These calculated values have been blurred a little, so none is exact

- silicon, Si vacancy in the first coordination shell of substitutional Al on the Si site: approximate HSE06 (remark: at or just beyond a band edge in HSE06) position of the -2/-3 level above the VBM 1.51 eV
- monoclinic HfO2, extra N atom between lattice sites and S at a site normally held by O side by side: approximate HSE06 (remark: S_O–N_i(-1) can rearrange into a lower defect; S_O–N_i(-3) may not be converged; S_O–N_i can rearrange into a lower defect; a level of S_O–N_i may be missing) ε(-1/-3) above the valence band maximum 3.35 eV